Learned estimates of DFT results for possibly hypothetical materials (not simulated directly):

Within ML-r2SCAN with HSE06 band edges, Na on Zn's site in NaZn2AlSe4 [I-42m] (in the growth that favours it most) (remark: further charges may be stable) is found to have a charge-state -1 formation energy (E_F at the VB maximum) of 1.62 eV.
Within ML-r2SCAN+rVV10, LaAgSnTe₃ [P2₁/m] is found to have a Debye temp. of 180 K.
Within ML-r²SCAN, Ca4ScO(BO3)3 [Cm] is found to have a valence band DOS mass of 3.34 mₑ.
CsCl-type HoRh(100) deposited on rhombohedral AgScO₂(01-12) was studied in ML-r2SCAN+rVV10, where its interface dipole barrier equals 0.39 eV.
NbO(PO₄) [I-4m2] was studied in ML-r²SCAN, where its mean energy of the longitudinal polar phonons equals 93.0 meV.
Within ML-r²SCAN, PtAuHg₂ [I4/mmm] is found to have a vibrational energy at 0 K of 14.2 meV per atom.
Within ML-r²SCAN, Ni₂PtAg₂ [P4/mbm] is found to have an absorptive part of the interband relative permittivity at 2 eV of 17.2.
Pd₇ZnP₂V₂ [I4/mmm] was studied in ML-r²SCAN, where its DOS at the Fermi level equals 0.532 per eV per atom.
Within ML-r²SCAN, GaNbO₂ [P-6m2] is found to have a bulk resistivity times mean free path along the axis where the product is largest of 100 ×10⁻¹⁶ Ω m².
AgHf₂Se [I4/mmm] was studied in ML-r2SCAN+rVV10, where its hyperbolic bandwidth equals 0.000 eV.
Ti₂InRh₂CuAl₂ [P-4m2] was studied in ML-r²SCAN, where its hydrostatic bulk modulus equals 166 GPa.
Within ML-r2SCAN shifted to the HSE06 gap, NaSmP₂S₃O₃ [P2₁/c] is found to have a limiting efficiency of a 0.5-micrometre-thick solar cell based on the direct absorption spectrum of 0.0 %.